These calculated values have been blurred a little, so none is exact

Q: What does approximate HSE06 give for one La atom in place of a host Hf atom as a nearest neighbour of the Li interstitial in monoclinic HfO2?
A: The neutral binding energy is 5.11 eV.